Approximate values from a learned model for possibly hypothetical materials

RbYbO2 (rubidium ytterbium oxide) in R-3m, rhombohedral by ML-r2SCAN (remark: without LO-TO splitting) -> highest phonon wavenumber at q = 0 (without LO–TO splitting) 473 cm-1
intermetallic GaCuSn2 in Cmme, orthorhombic by ML-r2SCAN (remark: without LO-TO splitting) -> highest phonon wavenumber at q = 0 (without LO–TO splitting) 205 cm-1
KCuPtS3 (potassium copper platinum sulfide) in P-31m, trigonal by ML-r2SCAN (remark: without LO-TO splitting) -> highest phonon wavenumber at q = 0 (without LO–TO splitting) 347 cm-1
As2Sb2S3 in R-3m by ML-r²SCAN+rVV10 (remark: without LO-TO splitting) -> highest phonon wavenumber at q = 0 (without LO–TO splitting) 301 cm-1
ordered Cs0.5Rb0.5ScO2 in P-6m2, hexagonal by ML-r²SCAN0 (remark: without LO-TO splitting) -> highest phonon wavenumber at q = 0 (without LO–TO splitting) 604 cm-1
BiAcTiO5 (bismuth actinium titanium oxide) in Pbam, orthorhombic by ML-r2SCAN (remark: without LO-TO splitting) -> highest phonon wavenumber at q = 0 (without LO–TO splitting) 780 cm-1
BaAu2O4 in I41/a by ML-r²SCAN0 (remark: without LO-TO splitting) -> highest phonon wavenumber at q = 0 (without LO–TO splitting) 654 cm-1
Dy6HfBeO12 in Pm-3m by ML-HSE06 (remark: without LO-TO splitting) -> highest phonon wavenumber at q = 0 (without LO–TO splitting) 768 cm-1
BeZn4O5 (beryllium zinc oxide) in Cmc21, orthorhombic by ML-r2SCAN (remark: without LO-TO splitting) -> highest phonon wavenumber at q = 0 (without LO–TO splitting) 709 cm-1
Zn2AlSbSe2 in R-3m, rhombohedral by ML-r²SCAN+U (remark: without LO-TO splitting) -> highest phonon wavenumber at q = 0 (without LO–TO splitting) 372 cm-1
SrHI (strontium hydride iodide) in P21/c, monoclinic by ML-r2SCAN (remark: without LO-TO splitting) -> highest phonon wavenumber at q = 0 (without LO–TO splitting) 1073 cm-1
Nd2EuS4 (neodymium europium sulfide) in I-42d, tetragonal by ML-r2SCAN (remark: without LO-TO splitting) -> highest phonon wavenumber at q = 0 (without LO–TO splitting) 286 cm-1
AuF2 (gold(II) fluoride) in Cmce, orthorhombic by ML-PBEsol+U (remark: without LO-TO splitting) -> highest phonon wavenumber at q = 0 (without LO–TO splitting) 452 cm-1
Lu2Zr9Co2N6O16 in Pmc21, orthorhombic by ML-r2SCAN (remark: without LO-TO splitting) -> highest phonon wavenumber at q = 0 (without LO–TO splitting) 841 cm-1
Y3NiAlS7 (yttrium nickel aluminum sulfide) in P63, hexagonal by ML-r2SCAN (remark: without LO-TO splitting) -> highest phonon wavenumber at q = 0 (without LO–TO splitting) 485 cm-1
Ca2Mn3FeSbAs3 in I4/mmm by ML-r2SCAN (remark: without LO-TO splitting) -> highest phonon wavenumber at q = 0 (without LO–TO splitting) 269 cm-1